# ML estimates for known or invented materials

crystal & symmetry & theory & result \\
\hline
Be8SnGe7As4P12 & P1 & ML-r²SCAN & hole effective mass 0.36 m_0 \\
Ba2Sr2Br3ClF4 & P-3 & ML-r²SCAN & hole effective mass 4.0 m_0 \\
Gd2Y2O4TeF2 & I4/mmm & ML-r²SCAN & hole effective mass 0.59 m_0 \\
CaZnPBr & R-3m & ML-r²SCAN+rVV10 & hole effective mass 0.89 m_0 \\
CsHfTiN3 & Cmcm & ML-r²SCAN & hole effective mass 0.63 m_0 \\
Ba3SrEu2Sb2O12 & Cmce & ML-r²SCAN & hole effective mass 4.6 m_0 \\
SrGaTaO5 & C2/c & ML-r²SCAN & hole effective mass 2.93 m_0 \\
Li12H8F2OTe & P-1 & ML-r²SCAN+rVV10 & hole effective mass 2.33 m_0 \\
PbV2O7 & Pa-3 & ML-r²SCAN & hole effective mass 7.1 m_0 \\
Cd5Se4S & Imm2 & ML-r²SCAN+rVV10 & hole effective mass 0.78 m_0 \\
NaTcF8 & P4/nmm & ML-r²SCAN & hole effective mass 14.6 m_0 \\
PtSi64 & P-43m & ML-r²SCAN+rVV10 & hole effective mass 0.43 m_0 \\
Na2HfF6 & P-31m & ML-r²SCAN & hole effective mass 11.2 m_0 \\
Hf2Fe2CoIrAl2 & P-4m2 & ML-r²SCAN+rVV10 & hole effective mass 0.45 m_0 \\
BaBi8H24C28O10 & P-1 & ML-r²SCAN+rVV10 & hole effective mass 1.81 m_0 \\
Tm2NiBi2Pd & P1 & ML-r²SCAN+rVV10 & hole effective mass 0.319 m_0 \\
C7H7N3O & P21/c & ML-r²SCAN+rVV10, averaged at 300 K & average hole effective mass 6.2 m_0 \\
Li6Ga6Ge5S16 & C2/m & ML-r²SCAN & hole effective mass 0.90 m_0 \\
SrBe2(BO3)F3 & P63 & ML-r²SCAN & hole effective mass 5.0 m_0 \\
V2ZnSn3P2O14 & P3221 & ML-r²SCAN & hole effective mass 11.9 m_0 \\
K2AgVCl6 & C2/m & ML-r²SCAN+U & hole effective mass 4.7 m_0 \\
K2LiPAs2 & Cmce & ML-r²SCAN & hole effective mass 1.12 m_0 \\
K2Mn(SO4)2·2H2O & P-1 & ML-r²SCAN+U & hole effective mass 19.8 m_0 \\
F7H12Cl2O & P-1 & ML-r²SCAN+rVV10 & hole effective mass 16.4 m_0 \\